Estimates from a network trained on simulations.

crystal	method	remark	n-type Schottky barrier [eV]
gallium arsenide (100) covered by Nb6C5	ML-r2SCAN with HSE06 band edges	this method failed a lab check	0.45